# ML estimates for materials that may not exist (not simulated directly)

With ML-r²SCAN+rVV10 with HSE06 band edges, we obtain for a Ta₂N(112̄1̄) contact to WSe₂(0001) (remark: this method failed a lab check) an electron barrier of 0.51 eV.
With an ML model of a learned potential, we obtain for a-Ge-Mg-Ti-O (cation ratio Ge:Mg:Ti = 68:21:11) a density of 3.50 g/cm³.
Calculations on TbPO₄(100)/NdTe(100) with ML-r²SCAN+rVV10 (remark: this method failed a lab check) yield a work of separation of 0.87 J/m².
Calculations on amorphous Si39Al33Y28 oxide with ML-r2SCAN (remark: a learned potential made the glass) yield a predicted gap with tail states of 4.57 eV.
Calculations on AcB6 [Fddd] with ML-r2SCAN yield a plasma frequency of 4.32 eV.
With ML-r2SCAN, we obtain for the (101̄3) surface plane of Ir₃Hg [P6₃/mmc] a work function of 4.93 eV.
Calculations on Rh₂Ga₅ [I4mm] with ML-r2SCAN yield a bulk modulus of 127 GPa.
Calculations on Sc₈Cr₂GaFe₂Ni₂Ge [R3̄m] with ML-r2SCAN yield a plasma frequency of 2.55 eV.